Properties predicted by machine learning for real and hypothetical materials.

Crystal	Method	E_c − E_F at the interface [eV]
Re(0001) on ZnF2(100) (rutile structure)	ML-r²SCAN+rVV10 with HSE06 band edges	1.96